Output of a DFT surrogate for known or invented materials:

ML-r²SCAN run on rhombohedral Zn3GaB6AsO12 in R3m finished: formation energy = -2.19 eV atom⁻¹
ML-r²SCAN+rVV10 run on tetragonal intermetallic Zr3Sn in P4/mmm finished: formation energy = -0.38 eV atom⁻¹
ML-r²SCAN run on trigonal K4VAsO2 in P-3 finished: formation energy = -1.40 eV atom⁻¹
ML-r²SCAN run on FeAlPd in P-62m finished: formation energy = -0.38 eV atom⁻¹